A (010) slab of AgMgInSe<sub>3</sub> (Cm) (from the bulk band edges) was studied in ML-r²SCAN+rVV10, where its ionization energy equals 5.47 eV.
Within ML-DFT-HSE06, Cu<sub>2</sub>OF<sub>2</sub> (R-3m) is found to have a predicted band-gap energy of 3.35 eV.
W<sub>2</sub>MoAl (P4<sub>2</sub>/mmc) was studied in ML-DFT-r2SCAN, where its formation energy per atom equals -0.12 eV per atom.
Within ML-DFT-r2SCAN, a (110) slab of Ca<sub>2</sub>AlRhO<sub>6</sub> (Fm-3m) is found to have an E<sub>vac</sub> − E<sub>F</sub> of 5.86 eV.
Within ML-r²SCAN+rVV10 with HSE06 band edges, Pm-3m KTaO3(110) on Pnma CsPbBr3(010) is found to have a barrier height for holes going from KTaO<sub>3</sub> to CsPbBr<sub>3</sub> of -2.39 eV.
The (111) surface of Zr5O2N (C2/c) was studied in ML-DFT-r2SCAN, where its surface formation energy equals 1.89 J/m2.
Within ML-DFT-r2SCAN, Sr3LaRhO6 (R-3c) is found to have a low-frequency dielectric constant of 15.6.
CsKYb2Bi2 (P4mm) was studied in ML-r²SCAN+rVV10, where its electron effective mass m* equals 0.54 m0.